Task: estimate the ML-r2SCAN+rVV10 result for Rb5AgI6 in C2/m.
Answer: atomic volume 45.6 Å³ per atom